# Surrogate-model predictions for known or invented materials (not first-principles results)

ML-r2SCAN with HSE06 band edges gives interstitial Li in GeO2 in P3121 (in the growth that favours it most) (remark: further charges may be stable) a formation energy ΔEf with the Fermi level at the center of the bandgap of -0.8 eV.

ML-GW (G0W0 from r2SCAN) predicts that KC8IN6 in P23 has an estimated energy band gap of 8.0 eV.

ML-HSE06 hybrid DFT predicts that the (0001) face of MgZnO₂ in R3̄m (from the bulk band edges) has an ionization potential (IP) of 6.0 eV.

ML-r2SCAN+rVV10 gives amorphous Ga49Si27Al24 oxide (remark: a learned potential made the glass) a formation energy of -2.5 eV/atom.

ML-r2SCAN with HSE06 band edges gives Mo replacing Rb in Rb₃Zr₅In₃Sn₅O₂₃ in R3̄m (defect formation energy minimized over growth conditions) (remark: further charges may be stable) a formation energy ΔEf with the Fermi level at the center of the bandgap of 2.8 eV.

ML-RPBE predicts that the (1 0 0) face of GdPd₂ in Fd3̄m has a CO adsorption energy (RPBE) of -1.4 eV.

ML-r2SCAN with HSE06's shift predicts that amorphous Ga₀.₃₉Sb₀.₂₄Te₀.₂₃Se₀.₁₄ (remark: a learned potential made the glass; this method failed a lab check) has an estimated optical band gap (Tauc) of 0.7 eV.

ML-r2SCAN meta-GGA gives Pd₁₃Ga₃ in Amm2 an E_f of -0.4 eV/atom.

ML-r2SCAN meta-GGA predicts that LaAu2As2 in Cmcm has an estimated energy band gap of 0.0 eV.

ML-r2SCAN meta-GGA predicts that a CdY gate on amorphous HfO₂, interfacial oxygen 4.5 nm⁻² (remark: a learned potential made the glass) has an ideal work of separation with unrelaxed surfaces of 3.8 J m-2.

ML-r2SCAN meta-GGA predicts that a neutral W vacancy in TiW2 in Cmcm (W-rich) has an E_form of 3.5 eV.

ML-r2SCAN meta-GGA gives the (011̄8) face of Cu₁₂HgTe₆ in R3̄ a DFT-r2SCAN adsorption energy of atomic oxygen of 1.3 eV.